{"compound": "InP", "space_group": "F-43m", "system": "In antisite on the P site", "method": "ML-HSE06", "remark": "further charges may be stable", "(0/-1) level relative to the valence band maximum [eV]": 1.0}
{"compound": "Nb₄AuAs₂S₂₀", "space_group": "C2/c", "method": "ML-r2SCAN+rVV10", "ΔEf [eV per atom]": -0.6}
{"compound": "NbLi₂Ge₂", "space_group": "I4/mmm", "method": "ML-PBEsol", "estimated band gap [eV]": 0.0}
{"compound": "Bi₂S₃ (100)/Ca (100)", "method": "ML-r2SCAN+rVV10", "remark": "this method failed a lab check", "interface separation energy [J/m^2]": 2.7}
{"compound": "Sn (100) in contact with WSi₂ (101)", "method": "ML-r2SCAN+rVV10", "remark": "this method failed a lab check", "work of interfacial separation per unit area [J/m^2]": 1.7}
{"compound": "Y₂O₄(001) surface", "space_group": "C2/m", "method": "ML-r2SCAN+rVV10", "surface energy γ [J/m^2]": 1.1}
{"compound": "GaAgS₂", "space_group": "I-42d", "system": "Ag interstitial migration, ion charge: 1, path: the easiest", "method": "ML-HSE06 on a learned potential's paths", "diffusion barrier [eV]": 0.0}
{"compound": "CdHg₃S₄", "space_group": "Pmn2₁", "system": "interstitial H atom, in the growth that favours it most", "method": "ML-r2SCAN+rVV10 with HSE06 band edges", "remark": "further charges may be stable", "midgap formation energy [eV]": 0.5}